formula; space group; case; method; remark; result
titanium aluminum carbide 312/6H-SiC(0001) interface; -; -; ML-r2SCAN; -; interfacial energy -1.48 J m⁻²
gold (Au); -; isolated Sb solute atom; ML-r2SCAN; -; enthalpy of solution from the pure element 0.60 eV
PbCu2InZn2Hf3; Pmmm, #47; -; ML-r2SCAN; -; B_0 111 GPa
CdMgTe (Cd fraction 0.75)–magnesium telluride heterointerface (substrate: In0.875Ga0.125Sb(001)); -; -; ML-HSE06 + SOC; this method failed a lab check; CBO (MgTe relative to Cd0.75Mg0.25Te) 0.80 eV
PbTl3K3Br8; R-3m, #166; -; ML-r²SCAN+rVV10; -; estimated E_gap 3.54 eV
Zr3P; P42/n; (310) surface; ML-r2SCAN; -; vacuum work function 3.43 eV
β-Ga2O3/β-Al0.5In0.5GaO3 on β-Ga2O3(−201); -; -; an ML model of a dielectric-dependent hybrid + SOC; this method failed a lab check; CBO (β-Al0.5In0.5GaO3 relative to β-Ga2O3) 0.11 eV
(112) Cu3CoV2N6 surface; P-4, #81; from the bulk band edges; ML-HSE06; -; ionization potential (IP) 5.65 eV
LaRh2Sb2; P4/nmm; (100) surface; an ML model of the study of adsorption in HSE06 (starting from r²SCAN's structures); -; energy of sulfur adsorption with the Heyd–Scuseria–Ernzerhof (HSE06) functional -1.88 eV
CrInS2; P63/mmc, #194; -; ML-r2SCAN; -; modulus of rigidity (G) 26.6 GPa
TbMnCoSi2; P4/nmm; (201) surface; ML-r2SCAN; -; vacuum work function 3.89 eV
(110) Rb16Te7O surface; Fm-3m, #225; from the bulk band edges; ML-HSE06; -; ionization potential (IP) 3.49 eV